Mg-Cu-Ga compound Mg$_{2}$Cu$_{3}$Ga (P6$_{3}$/mmc), (10-10)-oriented surface / ML-r²SCAN / surface formation energy 1.3 J m⁻²
InSbI$_{3}$(210) surface (P2$_{1}$/c) / ML-r²SCAN / surface formation energy 0.1 J m⁻²
Cu$_{2}$HgSiTe$_{4}$(100) surface (I-4) / ML-r²SCAN / surface formation energy 0.5 J m⁻²
Pd6SiAs2 (P-62m), (10-10) surface / ML-r²SCAN / surface formation energy 1.0 J m⁻²
zirconium aluminum silicide Zr$_{3}$Al$_{2}$Si$_{4}$ (Fddd), (031)-oriented surface / ML-r²SCAN / surface formation energy 1.6 J m⁻²
Hf-Ni-Cu compound HfNi$_{2}$Cu$_{3}$ (Imm2), (121)-oriented surface / ML-r²SCAN / surface formation energy 2.1 J m⁻²
Eu2GeS4 (C2), (100) surface / ML-r2SCAN+rVV10 / surface formation energy 0.6 J m⁻²
lithium copper cadmium germanide Li$_{8}$Cu$_{3}$CdGe$_{4}$ (Cmcm), (111)-oriented surface / ML-r2SCAN+rVV10 / surface formation energy 0.9 J m⁻²